Estimates, from a fitted model

For each compound: ML-estimated fundamental gap [eV]; ML-estimated Debye temperature Θ_D [kelvin]
HgICl | 3.11 100
Na3FeC5O14 | 2.76 411
P63mc N0.98O0.02B | 6.62 1728
Rb2HfBr6 | 3.97 130
Sr0.98Mg0.02Pd3O4 | 0.18 402
sodium potassium zinc sulfide NaKZnS₂ | 3.46 288
Rb₂SeI₆ | 1.27 109
Cs₁₉Hg₇H₁₉C₄N₄O₁₉ | 2.90 136
RbEuP4O12 | 3.34 372
MgO7Si2Te | 5.14 466
dichromium pentoxide | 1.16 294
In8S2.6Te12.4 | 1.08 164
BiSBr₀.₀₈I₀.₉₂ | 1.58 138
Cu1.93Zn0.98Si1.03S2.68Se1.32 | 2.72 321
europium scandium copper selenide EuScCuSe₃ | 1.40 238
strontium zinc arsenide Sr₂ZnAs₂ | 1.30 272
rhombohedral TlAs₀.₈Sb₀.₂Se₂ (R3̄m) | 1.08 151
I4/mcm Ba3InTe4Cl | 2.05 162
bismuth yttrium vanadium oxide Bi₀.₃₈Y₀.₆₂VO₄ | 2.70 384
NbAgSe₂O₆.₈₆S₀.₁₄ | 3.05 331
Ge₃Ir₂ | 0.59 259
monoclinic B₃As₃Ir (Cm) | 1.21 461
rhombohedral In₄HgAs₄Se (R3m) | 0.25 210
GePPd | 0.84 352